ML estimates for known or invented materials (not simulated directly)

ML-r2SCAN+rVV10 run on R-3c LaCuO3(01-12) on R3c Ag3AsSe3(11-20) (remark: this method failed a lab check) finished: work of separation = 1.40 J/m²
ML-r2SCAN+rVV10 run on Fm-3m SnTe(100) on Pna21 MgGeN2(120) (remark: this method failed a lab check) finished: work of separation = 1.16 J/m²